formula & symmetry & system & functional & remark & result \\
\hline
lithium gallium germanide LiGaGe & P-4, #81 & Li self-interstitial (Li_i), in the growth limit that most favours this defect & ML-r²SCAN with HSE06 band edges & further charges may be stable & defect formation energy E^f for a mid-gap Fermi level 1.07 eV \\
barium bismuth indium sulfide Ba2BiInS5 & Cmc21, #36 & H in an interstitial position (H_i), in the growth limit that most favours this defect & ML-r²SCAN+rVV10 with HSE06 band edges & further charges may be stable & defect formation energy E^f for a mid-gap Fermi level 1.11 eV \\
LiPb3SiSe4Cl3 & P63 & As on Se's site & an ML model of the study of a defect (r²SCAN, against HSE06's band edges, with one trapped carrier's self-interaction removed) & further charges may be stable & E_form (mid-gap Fermi level, growth conditions favoring the defect) 0.69 eV \\
yttrium hafnium oxide Y4Hf3O12 & P-1, #2 & antisite Y on the Hf sublattice (Y_Hf), in the growth limit that most favours this defect & ML-r²SCAN with HSE06 band edges & further charges may be stable & defect formation energy E^f for a mid-gap Fermi level -0.62 eV \\
SrLi2SiS4 & P3121, #152 & S-site vacancy (V_S), in the growth limit that most favours this defect & ML-r²SCAN with HSE06 band edges & further charges may be stable & defect formation energy E^f for a mid-gap Fermi level 1.60 eV \\
Tl3PS3 & R3m, #160 & P-site vacancy (V_P), in the growth limit that most favours this defect & ML-r²SCAN+rVV10 with HSE06 band edges & further charges may be stable & defect formation energy E^f for a mid-gap Fermi level 1.10 eV \\
YSbSe4 & Pc, #7 & antisite Y on the Sb sublattice (Y_Sb), in the growth limit that most favours this defect & ML-r²SCAN+rVV10 with HSE06 band edges & further charges may be stable & defect formation energy E^f for a mid-gap Fermi level 0.43 eV \\
Bi4(P2Se6)3 & P-1 & N on Se's site, in the growth that favours it most & ML-r²SCAN+rVV10 with HSE06 band edges & further charges may be stable & defect formation energy E^f for a mid-gap Fermi level 1.86 eV \\